Surrogate-model predictions

When P63/mmc LaSeF(10-10) on R-3m CuAlO2(01-12) is calculated with ML-predicted r2SCAN+rVV10, the ideal work of separation (W$_{sep}$) is 0.57 J/m^2. We ran ML-predicted r2SCAN+rVV10 on the BaGeF$_6$(01$\bar{1}$2) (R$\bar{3}$m)/ZnSe(110) (F$\bar{4}$3m) interface and found that its ideal work of separation (W$_{sep}$) is 0.36 J/m^2. We ran ML-predicted r2SCAN+rVV10 on CuZn(110) on MgGa2O4(001) (spinel structure) (remark: this method failed a lab check: a work of adhesion's change between two substrates) and found that its separation work is 0.65 J/m^2. We ran ML-predicted r2SCAN+rVV10 on the CuAu(101) (P4/mmm)/SrAgP(10$\bar{1}$2) (P6$_3$/mmc) interface (remark: this method failed a lab check: work of separation) and found that its ideal work of separation (W$_{sep}$) is 1.69 J/m^2. When the ScRh$_3$(110) (Pm$\bar{3}$m)/La$_4$Ti$_3$O$_{12}$(01$\bar{1}$2) (R$\bar{3}$) interface is calculated with ML-predicted r2SCAN+rVV10 (remark: this method failed a lab check: work of separation), the ideal work of separation (W$_{sep}$) is 1.56 J/m^2. We ran ML-predicted r2SCAN+rVV10 on the Ti$_3$AlC$_2$(0001) (P6$_3$/mmc)/MoS$_2$(0001) (R3m) interface (remark: this method failed a lab check: work of separation) and found that its ideal work of separation (W$_{sep}$) is 2.89 J/m^2. When the Ca$_3$SnO(100) (Pm$\bar{3}$m)/LaP(100) (Fm$\bar{3}$m) interface is calculated with ML-predicted r2SCAN+rVV10, the ideal work of separation (W$_{sep}$) is 0.91 J/m^2. We ran ML-predicted r2SCAN+rVV10 on the Bi(01$\bar{1}$2) (R$\bar{3}$m)/P$_2$O$_5$(100) (Pnma) interface (remark: this method failed a lab check: work of separation) and found that its ideal work of separation (W$_{sep}$) is 0.16 J/m^2. When the Tm(10$\bar{1}$0) (P6$_3$/mmc)/LaSF(101) (P4/nmm) interface is calculated with ML-predicted r2SCAN+rVV10 (remark: this method failed a lab check: work of separation), the ideal work of separation (W$_{sep}$) is 2.17 J/m^2. When the LuRh$_2$(111) (Fd$\bar{3}$m)/CoGa$_3$(111) (P4$_2$/mnm) interface is calculated with ML-predicted r2SCAN+rVV10, the ideal work of separation (W$_{sep}$) is 3.46 J/m^2. When the CoSi(100) (P2$_1$3)/KCl(100) (Fm$\bar{3}$m) interface is calculated with ML-predicted r2SCAN+rVV10 (remark: this method failed a lab check: work of separation), the ideal work of separation (W$_{sep}$) is 0.63 J/m^2. We ran ML-predicted r2SCAN+rVV10 on the Th$_3$N$_4$(0001) (R$\bar{3}$m)/Ca$_3$VN$_3$(010) (Cmcm) interface and found that its ideal work of separation (W$_{sep}$) is 1.13 J/m^2. We ran ML-predicted r2SCAN+rVV10 on the Fe(110) (Im$\bar{3}$m)/ZrPtGe(001) (Pnma) interface and found that its ideal work of separation (W$_{sep}$) is 3.75 J/m^2. When P6/mmm MgB2(10-10) on Fm-3m Rh(110) is calculated with ML-predicted r2SCAN+rVV10, the ideal work of separation (W$_{sep}$) is 5.81 J/m^2. We ran ML-predicted r2SCAN+rVV10 on the ScSb(100) (Fm$\bar{3}$m)/Pt$_3$Si(11$\bar{1}$) (C2/m) interface and found that its ideal work of separation (W$_{sep}$) is 2.17 J/m^2. We ran ML-predicted r2SCAN+rVV10 on P-3m1 PtSe2(0001) on P42/nmc HfO2(101) (remark: this method failed a lab check: work of separation) and found that its ideal work of separation (W$_{sep}$) is 0.58 J/m^2.